These calculated values have been blurred a little, so none is exact.

When I-4 ZnGa2Se4(100) on P63/mmc CuAlO2(10-10) is treated with approximate r2SCAN+rVV10 with HSE06 band edges, the valence band step from CuAlO2 to ZnGa2Se4 is -0.4 eV.
[approximate r2SCAN+rVV10 with HSE06 band edges] The conduction band step from PdS2 to WSeS for WSeS on PdS2 is 0.71 eV.
The approximate HSE06 value of the migration barrier within the (0 0 1) plane for cobalt interstitial migration in rhombohedral aluminium oxide (R-3c, corundum, +1 charge state, unpaired electrons: 2) is about 2.71 eV.
As for substitutional Se on the As site at the AlAs/GaAs(001) interface (0.78·10¹⁴ at./cm²), the E_seg (relative to bulk GaAs) with approximate r2SCAN comes out at about -0.01 eV.
The predicted charge-state transition level (1+/0) referenced to the VBM for the Li_Ga–Sn_Ga complex in β-gallia (C2/m), using approximate HSE06, is 0.91 eV.
What does approximate r2SCAN give for the energy difference ΔE (Ga site in the bulk-like region of Al0.25Ga0.75As minus main interfacial site) of the Be-on-Al or Be-on-Ga substitutional defect at the interface of Al0.25Ga0.75As on (001) GaAs (1.56·10¹⁴ at./cm²)? about 0.17 eV.
With the approximate HSE06 functional, the metastable charge-state transition level (2-/3-) under the CBM for the F_O–Sr_Hf complex in o-hafnium dioxide (Pca21) works out to 0.4 eV.
The predicted metastable charge-state transition level (2-/3-) referenced to the VBM for the Ca_Zr–Ge_Zr complex in monoclinic zirconium oxide, using approximate r2SCAN, is 3.5 eV.
[approximate r2SCAN] The segregation energy at the most favorable site for Zn solute in Pt at 650 K is 0.0 eV.
At the approximate HSE06 level, the E_bind (energy released on pairing) for EF at the VBM for the B_Si–Be_Si complex in 4H-silicon carbide (P63mc) is 0.08 eV.
The predicted Em (3D, upper bound) for N migration by the interstitial mechanism in WS2 (P63/mmc, bulk 2H, charge 0, unpaired electrons: 1), using approximate r2SCAN, is 3.24 eV.
As for O on N's site next to a vacancy of N in beta-Si3N4 (P63/m) (remark: O_N–v_N(-2) has rearranged away from the named sites), the charge-state transition level (1-/2-) referenced to the VBM with approximate HSE06 comes out at 4.3 eV.
System: monolayer BiTeCl stacked on monolayer PtO2 (remark: this method failed a lab check: barrier for holes); functional: approximate r2SCAN+rVV10 with HSE06 band edges; valence band step from BiTeCl to PtO2: -0.77 eV.
Next is Ga on Si's site next to Zr on Si's site in alpha-quartz SiO2 (P3221) (remark: the host may rearrange around Ga_Si–Zr_Si(+1)), where approximate HSE06 puts the charge-state transition level (1+/0) referenced to the VBM at about 0.2 eV.
The short answer is that the approximate r2SCAN E_seg (relative to bulk GaN) for substitutional O on the N site at the In0.25Ga0.75N/GaN(0001) interface (0.95·10¹⁴ at./cm²) is about -0.53 eV.
Evaluating the unrelaxed work of separation W_sep for single-layer MoS2 on a PdBi2 electrode with approximate r2SCAN+rVV10 gives about 0.34 J/m2.
